Machine-learning estimates, not calculations

[estimated r2SCAN+rVV10] I-4 Ti3Ge(110) on Pm-3m TbHg(100): work of separation W_sep = 2.82 J m-2
[estimated r2SCAN+rVV10] Fm-3m Co2MnGe (100)/P4/mmm TiAl (110) interface: work of separation W_sep = 5.33 J m-2
[estimated r2SCAN+rVV10] P63/mmc MnSb (10-10)/P21/m HfTe3 (001) interface: work of separation W_sep = 0.67 J m-2
[estimated r2SCAN+rVV10] Fdd2 PdF4 (010)/Cmce Bi2TeO6 (110) interface: work of separation W_sep = 1.54 J m-2
[estimated r2SCAN+rVV10] Fm-3m ZrN(100) on Ibam Ba2ZnSb2(010) (remark: this method failed a lab check: work of separation): work of separation W_sep = 0.86 J m-2
[estimated r2SCAN+rVV10] Pm-3m Ba3SnO (110)/I41/a BaMoO4 (001) interface (remark: this method failed a lab check: work of separation): work of separation W_sep = 0.56 J m-2
[estimated r2SCAN+rVV10] Fm-3m Pd(110) on Fm-3m CoSi2(110): work of separation W_sep = 4.3 J m-2
[estimated r2SCAN+rVV10] P-3m1 Ge2Sb2Te5(0001) on P63/mmc GaSe(0001): work of separation W_sep = 0.21 J m-2